Within ML-r²SCAN, ScNi4Pt (F-43m, no. 216) is found to have a color coordinate L* of 82.3.
Within ML-r²SCAN, Ba2Pd4GaSn (P-3m1, no. 164) is found to have a reflectance at 633 nm of 51.0 %.
Within ML-r²SCAN, Zr2TaMo3 (R-3m, no. 166) is found to have a reflectance at 450 nm of 62.0 %.
Within ML-r2SCAN+rVV10 shifted to the HSE06 gap, ordered Fr2NpI1.5Br3Cl1.5 (Cmmm, no. 65) is found to have an energy at which direct absorption first reaches 10 per micrometre of 3.43 eV.
Within ML-r2SCAN+U+rVV10 shifted to the HSE06 gap, RbAgTcCl6 (P312) is found to have a n(589 nm) of 1.97.
ordered Cs0.75K0.75Na0.5PuS3 (P-1, no. 2) was studied in ML-r2SCAN+rVV10 shifted to the HSE06 gap, where its energy at which direct absorption first reaches 1 per micrometre equals 1.58 eV.
Sr3Al4Ga2Te6Se6 (Cccm) was studied in ML-r2SCAN+rVV10 shifted to the HSE06 gap, where its α_dir(589 nm) equals 0.1 per μm.
La2IrS6 (P21/c, no. 14) was studied in ML-r²SCAN, where its longitudinal elastic wave velocity (v_l) equals 3.92 km/s.
AgPdSc2F11 (C2/m) was studied in ML-r2SCAN shifted to the HSE06 gap, where its ideal solar conversion efficiency of a 0.5 micron thick PV cell without phonon-assisted absorption equals 18.1 %.
Within ML-HSE06, on the structure from r2SCAN+U, of the electrons alone, at long wavelengths, Sr2BeTeO6 (I4/m, no. 87) is found to have a birefringence of 0.010.
Ca4Zr3Sc10O25 (P-1, no. 2) was studied in ML-r²SCAN, where its vibrational Helmholtz free energy at 600 K equals -40 meV per atom.
NaNpO3 (Fd-3m, no. 227) was studied in ML-HSE, where its electronic contribution to the polarizability equals 8.8 Å³ per formula unit.